ML estimates

ML-PBEsol + SOC run on InNi3Ca (P3m1) finished: phonon-limited resistivity at 300 K = 22.1 μΩ cm
ML-r2SCAN+rVV10 run on C18H10Cl2O2S2 (P-1) finished: energy of formation = -0.04 eV/atom
ML-DFT (r2SCAN) run on GdCa3Te4 (0 0 1) surface (Pmmm) finished: work function = 2.65 eV
ML-r2SCAN on a learned potential's paths run on Sc2RuAl (P4/mmm), Ru migration by the interstitial mechanism, path: the easiest finished: migration barrier = 0.77 eV
ML-DFT (r2SCAN) run on SrCu2Ga (Amm2) finished: plasma frequency = 4.43 eV
ML-r2SCAN+rVV10 run on film of Al(110) on RbSmO2(0001) (remark: this method failed a lab check) finished: work of separation = 0.29 J/m²
ML-DFT (r2SCAN) run on a-Si31Mg3.4O65.5 (remark: a learned potential made the glass) finished: estimated gap with tail states = 4.81 eV
ML-HSE06 + SOC run on In0.5625Ga0.4375As0.5P0.5/In0.5Al0.5As on AlAs(001) (remark: this method failed a lab check) finished: hole barrier from the first layer into the second = 0.01 eV
ML-hybrid DFT (HSE06) run on WCr4MgS13 (P3) finished: estimated band gap = 0.51 eV
ML-r2SCAN+rVV10 run on film of ScSi(111) on Cu2SnTe3(010) (remark: this method failed a lab check) finished: work of separation = 1.08 J/m²
ML-DFT (r2SCAN) run on Al3Mn4W (Cmm2) finished: energy of formation = -0.15 eV/atom
ML-r2SCAN+rVV10 with HSE06 band edges run on KrF2(112) grown on Mg3Nb6O11(11-20) finished: valence offset (film less substrate) = -2.70 eV
ML-r2SCAN+rVV10 run on CdAl5 (P6/mmm), (10-10) surface finished: work function = 4.16 eV
ML-DFT (r2SCAN) run on IrPd9Cr2 (P4/mmm) finished: energy of formation = -0.07 eV/atom
ML-r2SCAN+U run on VRaAs2O8 (0 1 0) surface (P21/c), from the bulk band edges finished: ionization energy = 6.84 eV
ML-r2SCAN+rVV10 run on Ca(001)/Fe2P-type Pd2Si(10−11) (remark: this method failed a lab check) finished: work of separation = 2.25 J/m²
ML-hybrid DFT (HSE06) run on Pd2CoFeSr4O8 (P2/m) finished: estimated band gap = 1.21 eV
ML-r2SCAN on a learned potential's paths run on InY2N (R-3m), N diffusion via vacancies, path: the easiest finished: migration barrier = 2.51 eV
ML-r2SCAN+rVV10 run on a-Hf15Zn14.2Sn6.9In2.3O61.5 (remark: a learned potential made the glass) finished: formation energy = -2.57 eV/atom
ML-r2SCAN+rVV10 run on Fm-3m Pd(111) on P-3m1 CaMg2N2(0001) (remark: this method failed a lab check) finished: work of separation = 1.72 J/m²
ML-r2SCAN with HSE06 band edges run on MoN/Cd2SeTe(001) Schottky contact (remark: this method failed a lab check) finished: electron barrier = 0.13 eV
ML-DFT (r2SCAN) run on SrIrZnFe (C2/m) finished: estimated band gap = 0.00 eV
ML-HSE06 + SOC run on In0.3125Al0.6875As–Hg0.3125Cd0.6875S heterointerface, pseudomorphic on GaAs0.1875Sb0.8125(110) (remark: this method failed a lab check) finished: electron barrier from the first layer into the second = -0.82 eV
ML-DFT (r2SCAN) run on IrNi14Y6Si7 (R3m) finished: bulk modulus = 149 GPa
ML-DFT (r2SCAN) run on ordered Mg2Sn0.5Si0.5 (R-3m), calculated at 300 K finished: isotopically pure lattice thermal conductivity = 5.9 W/(m K)
ML-r2SCAN+rVV10 run on amorphous W37Ta35Al28 oxide (remark: a learned potential made the glass) finished: Young's modulus = 59 GPa
ML-r2SCAN+rVV10 run on InAcS3 (R3m) finished: static permittivity = 19.3
ML-DFT (r2SCAN) run on WGa2CN2 (P3m1) finished: energy of formation = -0.28 eV/atom
ML-HSE06 + SOC run on In0.1875Al0.125Ga0.6875As/Al0.6875Ga0.3125As on GaAs(001) (remark: this method failed a lab check) finished: electron barrier from the first layer into the second = 0.33 eV
ML-r2SCAN+rVV10 run on BiTeSe (C2/m) finished: bulk modulus = 26.9 GPa
ML-r2SCAN+rVV10 run on a-Sn17.5Ga10.6In8.4O63.5 (remark: a learned potential made the glass) finished: density = 6.37 g/cm³
ML-r2SCAN with HSE06's shift run on amorphous tellurium-selenium (16 at.% Te and 84 at.% Se) (remark: a learned potential made the glass; this method failed a lab check) finished: estimated Tauc gap = 1.14 eV